Estimated by a model fitted to DFT

Task: estimate the ML-estimated r2SCAN+rVV10 result for orthorhombic ZrSi(010)/tetragonal Ca4Sb2O(001) (remark: this method failed a lab check: work of separation).
Answer: ideal work of separation (W_sep) 0.8 J/m²

Q: What does ML-estimated r2SCAN+rVV10 give for cubic KMgF3(100)/rhombohedral NaHoS2(10-14)?
A: The ideal work of separation (W_sep) is 1.11 J/m².

Q: What does ML-estimated r2SCAN+rVV10 give for Os(0001) deposited on TaN-terminated Ta2N(10−11) (remark: this method has passed no lab check, and failed one on pairs that react)?
A: The separation work is 3.81 J/m².

Task: estimate the ML-estimated r2SCAN+rVV10 result for cubic HfRu(100)/cubic SrO(100) (remark: this method failed a lab check: work of separation).
Answer: ideal work of separation (W_sep) 1.3 J/m²

Task: estimate the ML-estimated r2SCAN+rVV10 result for Au(111) deposited on Ti-terminated Ti2SnC(0001) (remark: this method has passed no lab check, and failed one on pairs that react).
Answer: separation work 3.89 J/m²

Task: estimate the ML-estimated r2SCAN+rVV10 result for hexagonal Cr2AlC(10-10)/MAX-phase V2GaC(10-10).
Answer: ideal work of separation (W_sep) 4.9 J/m²

Q: What does ML-estimated r2SCAN+rVV10 give for cubic SrTiO3(100)/cubic Li2S(110)?
A: The ideal work of separation (W_sep) is 1.13 J/m².

Task: estimate the ML-estimated r2SCAN+rVV10 result for cubic NiAl(110)/hexagonal Cr2AlC(10-10).
Answer: ideal work of separation (W_sep) 2.36 J/m²

Task: estimate the ML-estimated r2SCAN+rVV10 result for orthorhombic ScGe(001)/cubic LaRh2(110).
Answer: ideal work of separation (W_sep) 3.28 J/m²

Q: What does ML-estimated r2SCAN+rVV10 give for orthorhombic Ti9Se2(010)/cubic NiAl(110)?
A: The ideal work of separation (W_sep) is 2.36 J/m².

Task: estimate the ML-estimated r2SCAN+rVV10 result for P-3m1 PtTe2(0001) on Pm-3n Mo3Ga(100).
Answer: ideal work of separation (W_sep) 2.41 J/m²

Q: What does ML-estimated r2SCAN+rVV10 give for C49 ZrSi2(001)/trigonal PtSe2(0001)?
A: The ideal work of separation (W_sep) is 0.84 J/m².

Q: What does ML-estimated r2SCAN+rVV10 give for Zr(0001) deposited on ScPO4(100) (remark: this method failed a lab check: a work of adhesion's change between two substrates)?
A: The separation work is 1.38 J/m².

Task: estimate the ML-estimated r2SCAN+rVV10 result for orthorhombic CrB(111)/hexagonal Nb2GaC(0001).
Answer: ideal work of separation (W_sep) 5.21 J/m²

Task: estimate the ML-estimated r2SCAN+rVV10 result for Zr(0001) deposited on TiSi(001) (remark: this method has passed no lab check, and failed one on pairs that react).
Answer: separation work 3.38 J/m²

Q: What does ML-estimated r2SCAN+rVV10 give for orthorhombic CaB2O4(001)/trigonal Te(10-10)?
A: The ideal work of separation (W_sep) is 0.27 J/m².